These calculated values have been blurred a little, so none is exact

monoclinic HfO2 (P21/c), Sn on Hf's site next to Ti on Hf's site
functional: approximate HSE06
E_bind (positive = bound) for (Sn(Hf)–Ti(Hf))′′′ formed from Sn(Hf)′′ + Ti(Hf)′: -0.49 eV

alpha-quartz SiO2 (P3221), C on Si's site next to N on O's site
functional: approximate HSE06
E_bind (positive = bound) for (C(Si)–N(O))′ formed from C(Si)× + N(O)′: 0.32 eV

α-aluminium oxide, germanium–magnesium defect pair (Ge(Al)–Mg(Al))
functional: approximate HSE06
remark: some electrons of Ge_Al–Mg_Al(-3) may be the host's own
E_bind (positive = bound) for (Ge(Al)–Mg(Al))′′′ formed from Ge(Al)′′ + Mg(Al)′: -0.69 eV

rutile GeO2 (P42/mnm), F on O's site next to a vacancy of O
functional: approximate HSE06
E_bind (positive = bound) for Fermi energy at the conduction band edge: 0.89 eV

h-boron nitride, magnesium–vacancy defect pair (Mg(B)–Vac(B))
functional: approximate HSE06
remark: Mg_B–v_B(-1) has rearranged away from the named sites; Mg_B–v_B can rearrange into a lower defect; v_B can rearrange into a lower defect
E_bind (positive = bound) for (Mg(B)–Vac(B))′ formed from Mg(B)× + Vac(B)′: 2.82 eV

4H-silicon carbide (P6₃mc), chlorine–gallium defect pair (Cl(C)–Ga(Si))
functional: approximate HSE06
E(−/2−) - E_VBM: 2.93 eV

WS2 (P63/mmc), Cl migration by the interstitial mechanism, bulk 2H, charge +1
functional: approximate HSE06
(0 0 1) in-plane migration barrier: 0.04 eV

zircon-type hafnium orthosilicate, fluorine–fluorine defect pair (F(O)–F(O))
functional: approximate HSE06
remark: the host may rearrange around F_O–F_O(-2); some electrons of F_O–F_O(-4) may be the host's own
E(2−/4−) - E_VBM: 7.3 eV

wurtzite GaN (P63mc), Sc on Ga's site next to a vacancy of N
functional: approximate HSE06
E_bind (positive = bound) for (Sc(Ga)–Vac(N))• formed from Sc(Ga)× + Vac(N)•: -0.34 eV

rhombohedral perovskite lanthanum aluminum oxide, hafnium–strontium defect pair (Hf(Al)–Sr(La))
functional: approximate HSE06
E_bind (positive = bound) for Fermi energy at mid-gap: 0.27 eV

wurtzite zinc(II) oxide, tin–tin defect pair (Sn(Zn)–Sn(Zn))
functional: approximate HSE06
E_bind (positive = bound) for (Sn(Zn)–Sn(Zn))•• formed from Sn(Zn)• + Sn(Zn)•: 0.25 eV

monoclinic ZrO2 (P21/c), C on O's site next to C on O's site
functional: approximate HSE06
remark: a level of C_O–C_O may be missing
E(2+/+) - E_VBM: 3.34 eV

beta-gallia, silicon–hydrogen defect pair (Si(Ga)–Hᵢ)
functional: approximate HSE06
E_bind (positive = bound) for (Si(Ga)–Hᵢ)× formed from Si(Ga)• + Hᵢ• + 2 e⁻: 0.34 eV